crystal, space group, case, method, remark, result
crystalline ZrCu deposited on a-Al₂O₃, -, -, ML-r2SCAN, a learned potential made the glass, unrelaxed W_sep 3.42 J/m^2
Fe3 Ge2 Mn1 O16 Pa2, P6₃mc, (10-10) facet, ML-r2SCAN, -, ΔE_CO* (r2SCAN) -0.76 eV
Ag1 Hg1 O4 P1, P2₁/c, (112) facet, ML-r2SCAN, -, surface energy γ 0.43 J/m^2
La4Ga5Sb5Pt8, Ima2, -, ML-r2SCAN, -, ΔE_f -0.99 eV atom⁻¹
Cd1 Ge2 Si4 Te11, P2₁, H at an interstitial site (Hᵢ), ML-HSE06, further charges may be stable, (1+/0) level relative to the valence band maximum 0.83 eV
ordered Ba₀.₅Sr₄Ca₀.₅Au₂S₈, P2₁/c, "Ba-on-Au antisite defect (Ba_{Au}), under the most favorable growth conditions for the defect", ML-r²SCAN with HSE06 band edges, further charges may be stable, defect formation energy E^f for a mid-gap Fermi level 2.89 eV
"Al–Si–O glass (20.2 at.% Al, 16.5 at.% Si and 63.3 at.% O)", -, -, ML-r²SCAN+rVV10, a learned potential made the glass, Young's modulus of elasticity 99 GPa
MnZnSb2, P-6m2, -, ML-r2SCAN, -, G-modulus 23.7 GPa